ML-DFT-r2SCAN predicts that Ti₂Ga₈Cu₈Pd₂Rh [Pmmm, No. 47] has a plasma frequency of 3.89 eV.
ML-DFT-r2SCAN gives Re₂GaPd [P6̄m2, No. 187] a K0 of 251 GPa.
ML-r2SCAN+rVV10 with HSE06 band edges predicts that TiC (100)/ZrSe₂ monolayer (remark: this method failed a lab check) has an n-type Schottky barrier of 0.25 eV.
ML-r2SCAN on a learned potential's paths gives gold vacancy hopping in AuZn [Pm3̄m, No. 221] (path: the easiest) a diffusion energy barrier of 0.58 eV.
ML-DFT-r2SCAN predicts that an isolated Ru solute atom in manganese metal (Mn) [P6₃/mmc, No. 194] has a solution enthalpy referenced to the pure solute element of -0.48 eV.
ML-r2SCAN+rVV10 with HSE06 band edges gives Ibam Ba2ZnSb2(010) on I-42d AgAlSe2(110), fit 2 a valence band offset (film relative to the substrate) of 1.45 eV.
ML-DFT-PBEsol gives Ni₂MnSi(001) surface [P4/mmm, No. 123] a surface energy per unit area of 2.47 J m-2.
ML-DFT-r2SCAN predicts that the neutral V_{N} defect in Hf₅Ti₆TlN₇ [P3̄m1, No. 164] (N-rich chemical potentials) has a ΔEf of 3.80 eV.
ML-DFT-r2SCAN predicts that Sr₅ScTl₆Ag₄Au₃ [P2, No. 3] has an elastic shear modulus of 17.6 GPa.
ML-DFT-r2SCAN predicts that Ta₃TlZnO₉(11̄0) surface [P1̄, No. 2] has an E_vac − E_VBM of 6.84 eV.
ML-HSE06 with spin–orbit coupling predicts that an AlGaAs (Al fraction 0.4375)/InAlAs (In fraction 0.125) heterostructure grown on InP(001) (remark: this method failed a lab check) has a conduction band offset (second layer relative to the first layer) of 0.06 eV.
ML-DFT-r2SCAN gives Ca₅La₇Mn₂N₆ [Cmmm, No. 65] a plasma frequency of 1.69 eV.
ML-r2SCAN+rVV10 with HSE06 band edges gives monolayer GeS on ZrSiTe (remark: this method failed a lab check) an n-type Schottky barrier of 1.72 eV.
ML-r2SCAN+rVV10 predicts that amorphous Sn54Ga29Ag17 oxide (remark: a learned potential made the glass) has a mass density of 6.44 g cm⁻³.
ML-r2SCAN+rVV10 gives Ca₅SnBr₁₂ [C2/m, No. 12] an electron effective mass of 1.29 m_e.
ML-DFT-r2SCAN predicts that CaAuZn₃ [Cmcm, No. 63] has a plasma frequency of 5.51 eV.
ML-DFT-HSE06 predicts that V₁₄Mo₁₄O₇₆Se [R3, No. 146] has an estimated VBM–CBM gap of 1.55 eV.
ML-HSE06 with spin–orbit coupling gives an InAlAs (In fraction 0.375)/ZnSTe (Te fraction 0.5625) heterostructure grown on GaAs(001) (remark: this method failed a lab check) a valence band offset (first layer relative to the second layer) of 0.11 eV.
an ML model of an optimally tuned hybrid with spin-orbit coupling gives RbLaS₄ [P4/nbm, No. 125] an estimated VBM–CBM gap of 2.92 eV.
ML-DFT-r2SCAN gives Ti₄NiZn₅ [P4/mmm, No. 123] a formation energy per atom of -0.23 eV/atom.
ML-DFT-r2SCAN gives K₃La₃Ni₂Sb₆Au₄ [P3̄m1, No. 164] an elastic shear modulus of 22.4 GPa.
ML-r2SCAN, quasi-harmonic to first order gives FeY₈C [Pmn2₁, No. 31] a mean linear thermal expansion coefficient at room temperature from r2SCAN of 9.1 ppm/K.
ML-DFT-HSE06 predicts that the V_{H} defect in C₁₂H₉BrN₂ [P1̄, No. 2] (remark: further charges may be stable) has an E(+/0) - E_VBM of 1.18 eV.
ML-r2SCAN+rVV10 predicts that the neutral V_{S} defect in ordered FrNaCdSn₂Se₁.₅S₂.₅ [P1, No. 1] (S-rich chemical potentials) has a ΔEf of 2.47 eV.